Machine-learning estimates, not calculations

Q: What does estimated r2SCAN give for the +3 state of Mn atom at an interstitial site in GeO2 (space group P3121) (α-quartz)?
A: The hopping barrier for long-range diffusion is 0.41 eV.

Q: What does estimated r2SCAN give for P_i(-1) in ZnSe (zinc-blende)?
A: The hopping barrier for long-range diffusion is 0.8 eV.

Q: What does estimated r2SCAN give for interstitial C atoms, q = +2 in ZrO2 (tetragonal)?
A: The diffusion barrier is 1.24 eV.

Q: What does ML-estimated r2SCAN give for Ru on interstitial sites carrying total charge +2 in ZnO (wurtzite)?
A: The hopping barrier for long-range diffusion is 1.46 eV.

Q: What does surrogate r2SCAN give for Co migration by the vacancy mechanism in SiC (space group P63mc) (4H, on C's site, paired with a vacancy of C, charge -1)?
A: The migration barrier is 4.13 eV.

Q: What does ML-predicted HSE06 give for Al migration by the interstitial mechanism in ZnS (space group F-43m) (zinc-blende, charge +3)?
A: The migration barrier is 1.59 eV.

Task: estimate the estimated r2SCAN result for interstitial Ga atoms with charge +1 in TiO2 (space group P42/mnm) (rutile).
Answer: migration enthalpy 0.83 eV

Task: estimate the ML-r2SCAN result for vanadium migration by the interstitial mechanism in HfO2 (space group Pca21) (polar orthorhombic, charge +3).
Answer: migration barrier 2.55 eV

Task: estimate the estimated r2SCAN result for As_Te with a neighbouring V_Te in the +3 charge state in zinc-blende ZnTe.
Answer: energy barrier for diffusion (excluding formation) 1.35 eV

Q: What does ML-r2SCAN give for migration of interstitial Cu in La2O3 (space group P-3m1) (hexagonal, charge -1)?
A: The migration barrier is 0.84 eV.

Task: estimate the estimated HSE06 result for the Ti_B–V_B complex in charge state +1 in BAs (zinc-blende).
Answer: diffusion barrier 4.22 eV

Task: estimate the ML-estimated HSE06 result for Ca interstitial in the +2 charge state in GaP (space group F-43m) (zinc-blende).
Answer: hopping barrier for long-range diffusion 1.42 eV